Estimated by a model fitted to DFT

surrogate r²SCAN+rVV10 gives aluminum fluoride (01−12) covered by bismuth(0001) (remark: this method failed a lab check: a work of adhesion's change between two substrates) a work of separation of 0.18 J/m². surrogate r²SCAN+rVV10 gives Pm-3m TlBr(100) on Fd-3m Si(110) a work of separation of 0.76 J/m². surrogate r²SCAN+rVV10 gives the hexagonal vanadium diboride (10-12)/triclinic Nb2Se9(001) interface (remark: this method failed a lab check: work of separation) a work of separation of 2.09 J/m². surrogate r²SCAN+rVV10 gives the 3C-Ag(111)/cubic Cu3Au(100) interface a work of separation of 2.78 J/m². surrogate r²SCAN+rVV10 predicts that the rhombohedral nickel carbide (10-14)/tetragonal dititanium nitride (110) interface has a work of separation of 5.59 J/m². surrogate r²SCAN+rVV10 gives Pm-3m ScPd3(100) on R-3m B13C2(0001) a work of separation of 3.75 J/m². surrogate r²SCAN+rVV10 predicts that Fm-3m Cu(111) on C2/m CoGe(110) has a work of separation of 3.1 J/m². surrogate r²SCAN+rVV10 predicts that the cubic ZrMo2(110)/titanium disilicide (021) (Cmcm) interface has a work of separation of 4.52 J/m². surrogate r²SCAN+rVV10 gives lanthanum oxide (0001) covered by rhenium(0001) (remark: this method failed a lab check: a work of adhesion's change between two substrates) a work of separation of 1.41 J/m². surrogate r²SCAN+rVV10 predicts that Pm-3n Mo3Si(100) on Fd-3m Gd2Ti2O7(110) (remark: this method failed a lab check: work of separation) has a work of separation of 1.52 J/m². surrogate r²SCAN+rVV10 predicts that the monoclinic alumina(100)/trigonal BaMg2P2(0001) interface has a work of separation of 0.5 J/m². surrogate r²SCAN+rVV10 gives Fd-3m NdMg2(111) on Fm-3m Tl2PtCl6(111) (remark: this method failed a lab check: work of separation) a work of separation of 2.22 J/m². surrogate r²SCAN+rVV10 predicts that the hexagonal holmium(10-10)/face-centered cubic thorium(111) interface has a work of separation of 2.33 J/m². surrogate r²SCAN+rVV10 gives the rhombohedral NaInSe2(10-14)/orthorhombic lanthanum indate (100) interface a work of separation of 0.85 J/m². surrogate r²SCAN+rVV10 predicts that P63/mmc Hf(0001) on P6/mmm SrAg5(0001) has a work of separation of 3.03 J/m². surrogate r²SCAN+rVV10 predicts that the hexagonal close-packed lutetium(10-10)/rhombohedral bismuth telluride (0001) interface (remark: this method failed a lab check: work of separation) has a work of separation of 2.33 J/m².